{"compound": "Cr", "space_group": "Im-3m", "system": "dilute Ag solute", "method": "ML-r2SCAN", "ΔH_sol (elemental solute reference) [eV]": 1.91}
{"compound": "monoclinic Mg₂Si₂PAs₃", "space_group": "C2", "system": "Fe substituting for Mg", "method": "ML-HSE06", "remark": "further charges may be stable", "acceptor level (0/-) above E_v [eV]": 1.66}